Estimated by a model fitted to DFT

Re(0001) on a TlCl(100) substrate / ML-predicted r2SCAN+rVV10 (remark: this method failed a lab check: work of separation) / work of separation 0.54 J/m²
Pt3Sn(111) on BaSO4(100) (baryte structure) / ML-predicted r2SCAN+rVV10 (remark: this method failed a lab check: a work of adhesion's change between two substrates) / work of separation 0.49 J/m²
orthorhombic perovskite BaTiO3(100) on a CaF2(111) substrate / ML-predicted r2SCAN+rVV10 / work of separation 0.55 J/m²
Rh2P(100) on a CoAl2O4(100) substrate / ML-predicted r2SCAN+rVV10 (remark: this method failed a lab check: work of separation) / work of separation 2.15 J/m²
P63/mmc La(0001) on P3121 IrGe4(0001) / ML-predicted r2SCAN+rVV10 / work of separation 3.13 J/m²
P-31c Ti3O(0001) on Fd-3m C(111) / ML-predicted r2SCAN+rVV10 (remark: this method failed a lab check: work of separation) / work of separation 6.89 J/m²
Fm-3m RbBr(100) on I4/mmm Ba2ZrS4(001) / ML-predicted r2SCAN+rVV10 / work of separation 0.56 J/m²
Tc(10-11) on an Ag(111) substrate / ML-predicted r2SCAN+rVV10 / work of separation 3.13 J/m²
MoB(001) on a Na(100) substrate / ML-predicted r2SCAN+rVV10 / work of separation 1.35 J/m²
Zr(0001) deposited on W-ended WC(0001) / ML-predicted r2SCAN+rVV10 (remark: this method has passed no lab check, and failed one on pairs that react) / work of separation 4.53 J/m²
Ru7B3(0001) on a Pt(111) substrate / ML-predicted r2SCAN+rVV10 / work of separation 4.57 J/m²
YGa2(0001) on a monoclinic Al2O3(100) substrate / ML-predicted r2SCAN+rVV10 (remark: this method failed a lab check: work of separation) / work of separation 0.89 J/m²
LaRh2(111) on a MgSb2O6(101) substrate / ML-predicted r2SCAN+rVV10 (remark: this method failed a lab check: work of separation) / work of separation 2.66 J/m²
I4/mmm ZrH2(101) on P-62m SrP(10-10) / ML-predicted r2SCAN+rVV10 (remark: this method failed a lab check: work of separation) / work of separation 1.36 J/m²
Zr(0001) deposited on PtCoO2(11−20) / ML-predicted r2SCAN+rVV10 (remark: this method has passed no lab check, and failed one on pairs that react) / work of separation 5.01 J/m²
Sc3InN(100) on a Nb5Si3(100) substrate / ML-predicted r2SCAN+rVV10 / work of separation 3.02 J/m²
TaNi2(001) on a TiB(001) substrate / ML-predicted r2SCAN+rVV10 / work of separation 5.32 J/m²
Ge(110) on a Ga2Se3(010) substrate / ML-predicted r2SCAN+rVV10 / work of separation 1.45 J/m²
Au(110) on a Sr2In2O5(100) substrate / ML-predicted r2SCAN+rVV10 (remark: this method failed a lab check: work of separation) / work of separation 1.76 J/m²
P63/mmc PdTe(10-10) on P6422 TaSi2(0001) / ML-predicted r2SCAN+rVV10 / work of separation 2.21 J/m²
I4/mcm Hf2Ge(112) on R-3m Ti5Al2C3(0001) / ML-predicted r2SCAN+rVV10 / work of separation 3.93 J/m²
Pm-3m BaNbO3(100) on Pm-3n V3Sn(110) / ML-predicted r2SCAN+rVV10 / work of separation 3.89 J/m²
Yb(111) on a Ta2Si(112) substrate / ML-predicted r2SCAN+rVV10 / work of separation 2.48 J/m²
P-62m TaN(10-11) on I41/a CaWO4(001) / ML-predicted r2SCAN+rVV10 (remark: this method failed a lab check: work of separation) / work of separation 1.68 J/m²
PtCoO2(11-20) on a SiGe(110) substrate / ML-predicted r2SCAN+rVV10 (remark: this method failed a lab check: work of separation) / work of separation 2.23 J/m²
cubic CuI(110) on a Ba3Nb2O8(0001) substrate / ML-predicted r2SCAN+rVV10 / work of separation 0.28 J/m²
SrMg2Sb2(10-11) on a TeO3(0001) substrate / ML-predicted r2SCAN+rVV10 / work of separation 3.43 J/m²
Tm(0001) on a cubic SrZrO3(100) substrate / ML-predicted r2SCAN+rVV10 (remark: this method failed a lab check: work of separation) / work of separation 2.16 J/m²
Ti3Al(0001) on a MgBe2N2(0001) substrate / ML-predicted r2SCAN+rVV10 (remark: this method failed a lab check: work of separation) / work of separation 2.4 J/m²
I4/mcm Zr2Ni(110) on P-421m BaTe3(100) / ML-predicted r2SCAN+rVV10 (remark: this method failed a lab check: work of separation) / work of separation 3.03 J/m²
TiGe2(111) on a Ca2SiO4(100) substrate / ML-predicted r2SCAN+rVV10 (remark: this method failed a lab check: work of separation) / work of separation 0.63 J/m²
Y(0001) on C-ended W2C(110) (ζ-Fe2N structure) / ML-predicted r2SCAN+rVV10 (remark: this method has passed no lab check, and failed one on pairs that react) / work of separation 3.89 J/m²